Surrogate-model predictions

Cmcm Pd3S(001)/P63/mmc Ti2GaN(0001) stack / estimated r2SCAN+rVV10 / work of separation: 4.54 J/m2
R-3m Bi(01-12)/Pm-3m TmIn3(110) stack / estimated r2SCAN+rVV10 / work of separation: 1.2 J/m2
I41md TaP(101)/P-6m2 ZrTe(10-10) stack / estimated r2SCAN+rVV10 / work of separation: 0.71 J/m2
Pb(111) on B-terminated AlB2(0001) / estimated r2SCAN+rVV10 (remark: this method has passed no lab check, and failed one on pairs that react) / work of separation: 1.33 J/m2
P63/mmc V2GaC(0001)/Fm-3m ZrB12(111) stack / estimated r2SCAN+rVV10 / work of separation: 7.65 J/m2
Fm-3m Co2MnSi(110)/Pbca PdSe2(001) stack / estimated r2SCAN+rVV10 (remark: this method failed a lab check: work of separation) / work of separation: 1.7 J/m2
Pnma Pd3B(001)/Fddd Sc2Se3(001) stack / estimated r2SCAN+rVV10 (remark: this method failed a lab check: work of separation) / work of separation: 1.3 J/m2
Pm-3m TmAu(100)/P42/mnm TaO2(110) stack / estimated r2SCAN+rVV10 / work of separation: 2.78 J/m2